{"formula": "MnTi3N", "sg": "R-3", "case": "V_Mn[0], Mn-rich growth conditions", "xc": "ML-r2SCAN", "energy of formation [eV]": 1.55}
{"formula": "Cu3Au(111)/ML BiOBr", "xc": "ML-r2SCAN+rVV10 with HSE06 band edges", "remark": "this method failed a lab check", "Schottky barrier to the conduction band [eV]": -0.33}